rhombohedral copper(I) gallium oxide (R-3m, no. 166), praseodymium substitutional on copper, in the growth limit that most favours this defect by ML-r2SCAN with HSE06 band edges (remark: further charges may be stable) → formation energy ΔEf with the Fermi level at the center of the bandgap 4.56 eV
monoclinic Mg2Ti3Se8 (C2/m, no. 12) by ML-r2SCAN+U+rVV10 → shear elastic modulus 23.3 GPa
orthorhombic Rb2MgAuAs (Cmcm, no. 63) by ML-DFT (r2SCAN) → mh 1.03 mₑ
a-Te42Mg30Se28 by ML-r2SCAN with HSE06's shift (remark: a learned potential made the glass; this method failed a lab check) → predicted optical band gap (Tauc) 1.34 eV
CaCO3(21-34) on top of NaErS2(10-14), fit 3 by ML-r2SCAN+rVV10 with HSE06 band edges (remark: 4f levels left out) → valence band lineup (film measured from the substrate) -2.07 eV
amorphous Te67Bi22Ti11 oxide by ML-r2SCAN+rVV10 (remark: a learned potential made the glass) → formation energy per atom -1.39 eV/atom
monoclinic Ba2Mo2N5 (C2/m, no. 12) by ML-DFT (r2SCAN) → ħω_p 1.67 eV
monoclinic C6H11N3O3 (P21, no. 4) by ML-r2SCAN+rVV10 → predicted bandgap 4.67 eV
cubic metallic silver (Fm-3m, no. 225), dilute Rh impurity by ML-DFT (r2SCAN) → heat of solution with respect to the pure elemental solute 0.75 eV
interface of In0.3125Ga0.6875As0.125Sb0.875 with InxGa1−xAs (x = 0.875) (substrate: Al0.75Ga0.25Sb(110)) by ML-HSE06 + spin-orbit coupling (remark: this method failed a lab check) → conduction band lineup (second layer measured from the first layer) -0.76 eV
monoclinic V4O9 (C2/m, no. 12) by ML-r2SCAN+U and PBEsol+U → low-frequency dielectric constant 17.8
Pd(001)/LiCl(110) by ML-r2SCAN+rVV10 (remark: this method failed a lab check) → work of separation W_sep 0.78 J/m2
ZrTaPd6 (P63/mmc) by ML-DFT (r2SCAN) → bulk modulus B 207 GPa
tetragonal CoRhSi (P4/nmm, no. 129) by ML-DFT (r2SCAN) → ħω_p 3.05 eV
(111)-oriented orthorhombic Au3MnTe4 surface (Cmmm, no. 65) by ML-r2SCAN+rVV10 → surface formation energy 0.45 J/m2
a-Si0.43W0.42B0.15O2.17N0.11 by ML-r2SCAN with HSE06's shift (remark: a learned potential made the glass; this method failed a lab check) → predicted optical band gap (Tauc) 4.14 eV
TiN(100) on Ba2ZnSb2(010) by ML-r2SCAN+rVV10 (remark: this method failed a lab check) → work of separation W_sep 0.61 J/m2
Sm3Cu3Sb4 (I-43d), interstitial H by an ML model of the study of a defect (r2SCAN, against HSE06's band edges) (remark: further charges may be stable) → defect formation energy for a midgap Fermi level, minimized over the allowed atomic chemical potentials 1.47 eV
Nb3Rh2TaO (Fd-3m) by ML-DFT (r2SCAN) → shear elastic modulus 99 GPa
rhombohedral Mn6Al5Pd4Pt5 (R3m, no. 160) by ML-DFT (r2SCAN) → ħω_p 4.13 eV
(110)-oriented tetragonal TaZn2Al surface (P4/mmm, no. 123) by ML-DFT (r2SCAN) → work function 4.23 eV
sulfur in titanium at 500 K by ML-DFT (r2SCAN) → ΔG_seg (bulk → GB) -0.51 eV
orthorhombic Sr13TiNi9O33 (Cmce, no. 64), fluorine substitutional on oxygen by ML-r2SCAN with HSE06 band edges (remark: further charges may be stable) → E(0/1+) - E_VBM 1.48 eV
LiGa(100) contact on InGaN2(010) [wurtzite (10-10)] by ML-r2SCAN+rVV10 with HSE06 band edges (remark: this method failed a lab check) → Ec − EF at the interface 0.10 eV
Cs4BaV2S8 (Ibam) by ML-r2SCAN+rVV10 → mh 2.30 mₑ
orthorhombic RuAl2Sn4 (Cmcm, no. 63) by ML-DFT (r2SCAN) → bulk modulus B 78 GPa
hexagonal Ti2IrS (P63/mmc, no. 194), neutral vacancy on the iridium sublattice, under iridium-rich conditions by ML-DFT (r2SCAN) → E_f 2.19 eV
(30-31)-oriented hexagonal Y5ScAl3 surface (P-62m, no. 189) by ML-RPBE → adsorption energy of atomic nitrogen at the GGA-RPBE level -2.73 eV
triclinic ordered Hf0.25Zr0.75O2 (P-1, no. 2), neutral vacancy on the oxygen sublattice, under oxygen-rich conditions by ML-DFT (r2SCAN) → E_f 6.49 eV
trigonal KLiAl2Mo4O16 (P-3m1, no. 164) by ML-DFT (r2SCAN) → high-frequency dielectric constant ε∞ 2.99
a-S56Sb24Se20 by ML-hybrid DFT (HSE06) (remark: a learned potential made the glass) → predicted gap without tail states 1.77 eV
ZrNi3/3C-SiC(001) Schottky junction by ML-r2SCAN with HSE06 band edges (remark: this method failed a lab check) → Ec − EF at the interface 0.61 eV